Formula  Method  Remark  Work of separation [J/m²]
cubic TiCoSb (100) with a β-Ba2TiO4 (001) overlayer  ML-r2SCAN+rVV10  this method failed a lab check  1.22
cubic MgAl2O4 (111) with a bcc Ta (110) overlayer, coincidence cell 3  ML-r2SCAN+rVV10  this method failed a lab check  2.75
rhombohedral BiAlO3 (11-20) with an α-SeO2 (100) overlayer  ML-r2SCAN+rVV10  this method failed a lab check  0.88
perovskite YScO3 (100) with a cubic PbSe (110) overlayer  ML-r2SCAN+rVV10  this method failed a lab check  0.77
spinel ZnCr2O4 (110) with an orthorhombic BaSiN2 (010) overlayer, coincidence cell 2  ML-r2SCAN+rVV10  this method failed a lab check  0.98
rhombohedral CsGeI3 (11-20) with a cubic YSe (100) overlayer, coincidence cell 2  ML-r2SCAN+rVV10  this method failed a lab check  0.65
P-6m2 WC(10-10) on R-3m NaN3(01-12)  ML-r2SCAN+rVV10  this method failed a lab check  0.50
rhombohedral Al2O3 (0001) with a tetragonal NbP (103) overlayer  ML-r2SCAN+rVV10  this method failed a lab check  0.82